A fitted model's guesses for possibly hypothetical materials (not first-principles results).

amorphous silicon tantalum oxynitride (Si0.74Ta0.26O1.272N0.572) by ML-DFT (r2SCAN) (remark: a learned potential made the glass) → energy of formation -2.23 eV atom⁻¹
a-Si0.61Ta0.24Al0.15Ox by ML-DFT (r2SCAN) (remark: a learned potential made the glass) → energy of formation -2.94 eV atom⁻¹
amorphous silicon tantalum yttrium oxynitride (Si0.58Ta0.28Y0.14O1.61N0.307) by ML-DFT (r2SCAN) (remark: a learned potential made the glass) → energy of formation -2.69 eV atom⁻¹
amorphous silicon scandium oxynitride (Si0.81Sc0.19O0.972N0.622) by ML-DFT (r2SCAN) (remark: a learned potential made the glass) → energy of formation -2.24 eV atom⁻¹
amorphous Sb23Ge5Si6Se66 by ML-r²SCAN+D3 (remark: a learned potential made the glass) → energy of formation -0.20 eV atom⁻¹
amorphous silicon aluminum lanthanum oxynitride (Si0.7Al0.24La0.06O1.536N0.209) by ML-DFT (r2SCAN) (remark: a learned potential made the glass) → energy of formation -2.74 eV atom⁻¹
a-S0.62Sb0.2As0.18 by ML-r²SCAN+D3 (remark: a learned potential made the glass) → energy of formation -0.13 eV atom⁻¹
amorphous Si49Ta29Al22 oxynitride with 9% N by ML-DFT (r2SCAN) (remark: a learned potential made the glass) → energy of formation -2.75 eV atom⁻¹